ML-DFT-HSE06 gives the (3-11) surface of AlNO4 [P-1] (from the bulk band edges) an ionization energy of 9.17 eV. ML-DFT-r2SCAN gives the (211) surface of Sb3Zn [Pm-3n] a surface energy of 0.28 J/m2. ML-r2SCAN+rVV10 predicts that C10H11NO2 [P-1] has a mean electron effective mass of 5.6 m_e. ML-r2SCAN+U predicts that Y4Hf3O12 [P-1] (at 300 K) has an isotopically pure lattice thermal conductivity of 6.3 W/(m K).